cubic HfRh<sub>3</sub>S<sub>4</sub> (space group #215) / ML-r²SCAN+rVV10 / bulk modulus: 58 GPa